Surrogate-model predictions

Calculations on Pm-3m NbO(100) on I4/mcm Ta2Ni(110) with estimated r2SCAN+rVV10 yield a separation work of 4.46 J/m2.
Calculations on FeCo(110)/Ni2In3(10-10) with estimated r2SCAN+rVV10 yield a separation work of 2.91 J/m2.
Calculations on R-3m CuRhO2(10-14) on Pnnm RuSb2(110) with estimated r2SCAN+rVV10 yield a separation work of 1.83 J/m2.
With estimated r2SCAN+rVV10, we obtain for Pm-3m Ti3AlC(100) on P63mc InN(11-20) (remark: this method failed a lab check: work of separation) a separation work of 3.24 J/m2.
With estimated r2SCAN+rVV10, we obtain for Nb2GaC(0001)/VIr3(111) a separation work of 5.86 J/m2.
With estimated r2SCAN+rVV10, we obtain for PrMg(110)/KHoS2(0001) (remark: this method failed a lab check: work of separation) a separation work of 0.12 J/m2.
Calculations on BaWO4(001)/Ca2ZnN2(001) with estimated r2SCAN+rVV10 yield a separation work of 0.63 J/m2.
Calculations on P63/mmc Pt2Si3(0001) on F-43m BAs(111)A with estimated r2SCAN+rVV10 (remark: this method failed a lab check: work of separation) yield a separation work of 2.56 J/m2.
With estimated r2SCAN+rVV10, we obtain for CaTi2O4(001)/InF3(0001) (remark: this method failed a lab check: work of separation) a separation work of 2.56 J/m2.
Calculations on P4/mmm NbIr(100) on C2/m Sc2Si2O7(110) with estimated r2SCAN+rVV10 (remark: this method failed a lab check: work of separation) yield a separation work of 1.59 J/m2.
Calculations on Cu(111)/ZnF2(100) with estimated r2SCAN+rVV10 (remark: this method has passed no lab check, and failed one on pairs that react) yield an ideal work of separation (W_sep) of 0.47 J/m2.
With estimated r2SCAN+rVV10, we obtain for C2/m Ti8Se3(001) on P3121 BeF2(10-11) (remark: this method failed a lab check: work of separation) a separation work of 1.13 J/m2.